monoclinic Sr₂AlSnAs [#11]
functional: ML-r2SCAN+rVV10
shear elastic modulus: 20 GPa

orthorhombic Ti₅Pd₄P₄ [#19]
functional: ML-r2SCAN, quasi-harmonic to first order
r2SCAN-calculated average linear thermal expansivity at T = 300 K: 10 ppm/K

orthorhombic ScAuGe [#28]
functional: ML-DFT (r2SCAN)
bulk modulus K: 112 GPa

orthorhombic LaAs₃O₉(0 1 1) surface [#20], from the bulk band edges
functional: ML-DFT (r2SCAN)
ionization potential (IP): 8.3 eV

non-crystalline ZrO₂-La₂O₃-Nb₂O₅ (molar ratio 61.1:20.1:18.8)
functional: ML-r2SCAN+rVV10
remark: a learned potential made the glass
formation energy: -3.5 eV atom⁻¹

TiCo3Ge12 [P2/m], (010) surface
functional: ML-RPBE
energy of adsorption of CH₃ (GGA-RPBE): 0.6 eV

trigonal CoVAsO₆ [#163]
functional: ML-r2SCAN+U
ΔEf: -1.7 eV atom⁻¹

junction between Ba₀.₅Sr₀.₅ZrO₃ and LaYO₃ on Ca₀.₅Pb₀.₅Zr₀.₅Sn₀.₅O₃(001)
functional: an ML model of a dielectric-dependent hybrid+SOC
remark: this method failed a lab check
conduction-band edge of LaYO₃ above that of Ba₀.₅Sr₀.₅ZrO₃: 1.8 eV

amorphous SiO₂–HfO₂ dielectric stack incorporating a layer of Lu–Y–O with cation fractions of 75% Lu and 25% Y
functional: ML-DFT (r2SCAN)
remark: a learned potential made the glass; this method failed a lab check; the HfO2 is largely crystalline
ΔVt: -0.27 V

cubic Pd [#225], isolated Y impurity
functional: ML-DFT (r2SCAN)
impurity solution energy relative to its pure element: -3.4 eV

cubic RuGe(100) contacted by cubic ZrN(100)
functional: ML-r2SCAN+rVV10 with HSE06 band edges
remark: this method failed a lab check
n-SBH: 0.4 eV

monoclinic Ni₃Cu₂ [#6]
functional: ML-DFT (r2SCAN)
bulk modulus K: 195 GPa

monoclinic Cu₂ThI₆(2 0 1) surface [#12], from the bulk band edges
functional: ML-r2SCAN+rVV10
ionization potential (IP): 5.8 eV

crystalline Nb₃Ru in contact with a-Al₂O₃
functional: ML-DFT (r2SCAN)
remark: a learned potential made the glass
work of separation with slabs frozen at the interface geometry: 2.9 J/m2

amorphous Ca74Ti18B5Y3
functional: ML-DFT (r2SCAN)
remark: a learned potential made the glass
formation energy: 0.1 eV atom⁻¹

I41/a BaAu2O4(112) on R-3m SrCN2(01-12)
functional: ML-r2SCAN+rVV10 with HSE06 band edges
valence-band edge of BaAu₂O₄ above that of SrCN₂: -0.4 eV